* O4 S1 Zn1 [P-1, no. 2]: ML-r²SCAN elastic stiffness C33 112 GPa
* Ga4 Np1 [Imma, no. 74]: ML-r²SCAN elastic stiffness C33 137 GPa
* Al2 Mg6 Pt1 [P-62m, no. 189]: ML-r²SCAN elastic stiffness C33 79 GPa
* Ca5 In5 Pd12 Si12 [P4/mmm, no. 123]: ML-r²SCAN elastic stiffness C33 167 GPa
* C40H24F4N2S8Ru2 [P-1, no. 2]: ML-r2SCAN+rVV10 elastic stiffness C33 27 GPa
* Ag1 Ca2 Ga2 [Immm, no. 71]: ML-r²SCAN elastic stiffness C33 80 GPa
* C14H10K2O6 [P21/c]: ML-r2SCAN+rVV10 elastic stiffness C33 30 GPa
* Ga3 Ni1 Sr2 [P-6m2, no. 187]: ML-r²SCAN elastic stiffness C33 76 GPa
* CaYCuSe2S [P1]: ML-r2SCAN+rVV10 elastic stiffness C33 97 GPa
* In1 N1 Zr6 [R32, no. 155]: ML-r²SCAN elastic stiffness C33 197 GPa
* Ag20 Cu6 Pt9 Sr10 [P-4, no. 81]: ML-r²SCAN elastic stiffness C33 112 GPa
* Al1 N3 Sc2 [Pnma, no. 62]: ML-r²SCAN elastic stiffness C33 373 GPa
* La1 N1 Ni1 Sb1 Sn1 [P4/nmm, no. 129]: ML-r²SCAN elastic stiffness C33 159 GPa
* Y2Ni3RhAl4 [P-4m2]: ML-r²SCAN elastic stiffness C33 160 GPa
* MnPtO4 [I41md]: ML-r2SCAN+U elastic stiffness C33 466 GPa
* Be1 Er1 Ge2 La1 Pd3 Si2 [I-4, no. 82]: ML-r²SCAN elastic stiffness C33 179 GPa
* Al2 Au9 Ba1 Sr15 Ta9 [Amm2, no. 38]: ML-r²SCAN elastic stiffness C33 60 GPa
* Ir10 Mg1 Nb8 Sn1 [I222, no. 23]: ML-r²SCAN elastic stiffness C33 377 GPa
* Pd3 Sb5 Se3 Zr5 [R3m, no. 160]: ML-r²SCAN elastic stiffness C33 131 GPa
* Ag1 Ge2 Hf1 Sc4 [I4/mcm, no. 140]: ML-r²SCAN elastic stiffness C33 145 GPa
* Ag1 O1 Ta1 [P63/mmc, no. 194]: ML-r²SCAN elastic stiffness C33 264 GPa
* Ba3 In1 Ir2 Si1 Sn5 [Imm2, no. 44]: ML-r²SCAN elastic stiffness C33 95 GPa
* Mn1 O12 P3 Rb1 Sr1 [R3, no. 146]: ML-r2SCAN+U elastic stiffness C33 106 GPa
* Na2FeGe [Cmcm]: ML-r²SCAN elastic stiffness C33 70 GPa
* Ac3 Ag1 Se5 [C2/m, no. 12]: ML-r2SCAN+rVV10 elastic stiffness C33 87 GPa
* Al1 La8 Pt3 Si12 [P63/mmc, no. 194]: ML-r²SCAN elastic stiffness C33 162 GPa
* Ge2 Pt5 Sr1 [Immm, no. 71]: ML-r²SCAN elastic stiffness C33 219 GPa
* Ba2 Ca5 Mg15 Sr4 [P-6m2, no. 187]: ML-r²SCAN elastic stiffness C33 42 GPa
* Ir2 Mg1 Ni1 Zn1 [P-6m2, no. 187]: ML-r²SCAN elastic stiffness C33 307 GPa
* Rb9Na2Pa6CuTe18 [P4/mmm]: ML-r2SCAN+rVV10 elastic stiffness C33 48 GPa
* Co6 Cu13 Pb1 Pd2 Si1 [R3m, no. 160]: ML-r²SCAN elastic stiffness C33 269 GPa
* C1 Li2 N2 [I4/mmm, no. 139]: ML-r²SCAN elastic stiffness C33 132 GPa